{"formula": "Ta32N3", "sg": "P2/m", "xc": "ML-r2SCAN meta-GGA", "bulk modulus B0 [GPa]": 223}
{"formula": "amorphous 77.3SiO2–22.7Al2O3 (mol%)", "xc": "ML-r2SCAN meta-GGA", "remark": "a learned potential made the glass", "energy of formation [eV atom⁻¹]": -2.96}